# Machine-learning estimates for materials that may not exist

We ran ML-HSE06 on Ca₉MnO₁₆As₂ (space group R3̄m) and found that its optical permittivity ε_opt is 3.3.